Rough figures, taken from calculations and perturbed at random

Calculations on the Mg<sub>B</sub>-B<sub>N</sub> complex in hexagonal BN with approximate HSE06 yield a transition level ε(+2/+1) measured from the VBM of 2.47 eV.
With approximate HSE06, we obtain for the Y<sub>Zr</sub>-Hf<sub>Zr</sub> complex in monoclinic ZrO<sub>2</sub> an acceptor ionization energy (0/-1) of -0.13 eV.
Calculations on N<sub>O</sub> in monoclinic HfO<sub>2</sub> (P2<sub>1</sub>/c) with approximate HSE06 yield a transition level ε(+2/-1) measured from the VBM of 1.53 eV.
Calculations on Au on Si's site next to Ga on Si's site in diamond cubic Si (Fd-3m) with approximate HSE06 (remark: at or just beyond a band edge in HSE06) yield a transition level ε(+2/+1) measured from the VBM of -0.26 eV.
With approximate HSE06, we obtain for the N<sub>O</sub>-Hf<sub>Al</sub> complex in theta-Al<sub>2</sub>O<sub>3</sub> (C2/m) (remark: the host may rearrange around Hf_Al–N_O(+3)) a transition level ε(+3/+2) measured from the VBM of 0.12 eV.
With approximate HSE06, we obtain for Si on Hf's site next to Y on Hf's site in HfSiO4 (I41/amd) a transition level ε(-2/-3) measured from the VBM of 6.16 eV.
With approximate HSE06, we obtain for Al<sub>Ti</sub> in anatase (TiO<sub>2</sub>) (remark: the host may rearrange around Al_Ti(+1)) a transition level ε(+1/0) measured from the VBM of 0.63 eV.
With approximate HSE06, we obtain for Ga on Al's site next to Zn on Al's site in wurtzite AlN (P63mc) a transition level ε(+1/0) measured from the VBM of 0.41 eV.
Calculations on the N<sub>C</sub>-Cl<sub>C</sub> complex in 4H-SiC with approximate HSE06 yield a transition level ε(+3/+2) measured from the VBM of 1.82 eV.
With approximate HSE06, we obtain for the H<sub>i</sub>-N<sub>O</sub> complex in hexagonal La<sub>2</sub>O<sub>3</sub> (remark: N_O–H_i(+5) may not be converged; the host may rearrange around N_O–H_i(+2)) a transition level ε(+5/+2) measured from the VBM of 1.36 eV.
Calculations on the Si<sub>Hf</sub>-Ga<sub>Hf</sub> complex in ordered Hf<sub>0.5</sub>Zr<sub>0.5</sub>O<sub>2</sub> (Pc) (alloy with ordered site occupancy) with approximate HSE06 (remark: some electrons of Ga_Hf–Si_Hf(-3) may be the host's own) yield a transition level ε(-1/-3) measured from the VBM of 5.12 eV.
Calculations on the Mg<sub>Si</sub>-C<sub>Si</sub> complex in quartz (SiO<sub>2</sub>) (P3<sub>2</sub>21) with approximate HSE06 (remark: C_Si–Mg_Si(+2) can rearrange into a lower defect; the host may rearrange around C_Si–Mg_Si(+2); the host may rearrange around C_Si–Mg_Si(+1); C_Si–Mg_Si can rearrange into a lower defect) yield a transition level ε(+2/+1) measured from the VBM of 0.3 eV.
With approximate HSE06, we obtain for the F<sub>i</sub>-O<sub>F</sub> complex in cubic CaF<sub>2</sub> (remark: O_F–F_i(+1) has rearranged away from the named sites) a transition level ε(+1/0) measured from the VBM of 1.68 eV.
With approximate HSE06, we obtain for the H<sub>i</sub>-Na<sub>Cu</sub> complex in Cu<sub>2</sub>O (Pn-3m) a transition level ε(+1/0) measured from the VBM of 1.09 eV.
Calculations on B on Ga's site next to C on N's site in wurtzite GaN (P63mc) with approximate HSE06 (remark: B_Ga–C_N(+4) has rearranged away from the named sites; B_Ga–C_N(+3) has rearranged away from the named sites) yield a transition level ε(+4/+3) measured from the VBM of 0.2 eV.
Calculations on the V<sub>Te</sub>-Na<sub>Cd</sub> complex in zincblende CdTe with approximate HSE06 yield a transition level ε(+1/-1) measured from the VBM of 1.27 eV.